Machine-learning estimates, not calculations

Task: estimate the ML-HSE result for Ag on Si's site next to Ga on Si's site in 4H-SiC (space group P63mc) (remark: shallow levels aren't counted).
Answer: charge-state transition level (2-/-) referenced to the VBM 1.35 eV

Q: What does surrogate r²SCAN give for oxygen-vacancy-assisted migration of oxygen-site tellurium in polar orthorhombic HfO2 (space group #29) (q=+1)?
A: The migration barrier is 2.99 eV.